Wherever a method is named below, the value is a machine-learned estimate of what it would give, not a calculation or measurement. Some random noise has been added.

We consider H on the Ge sublattice adjacent to Cd on the Si sublattice in SiGe, ordered as zinc blende (the real alloy is random), for which the ML-estimated HSE06 defect binding energy (pair and separate parts all uncharged, positive means bound) is 2.3 eV.
Within ML-estimated HSE06, the binding energy (drop in energy from two distant neutral defects to one neutral pair) for interstitial H next to the Nb-on-Si substitution in Si comes to about 1.83 eV.
The ML-estimated HSE06 prediction for the pair binding energy (energy of the isolated neutral defects minus that of the neutral pair) of Zn on a host lattice site with the Zn-on-Si substitution as its nearest neighbour in silicon is 1.57 eV.
The interstitial detachment energy (cost of moving the added interstitial far from the cluster, all species neutral) obtained with ML-estimated HSE06 for the Cr_i defect attached to the N4V complex in Ge is 1.52 eV.
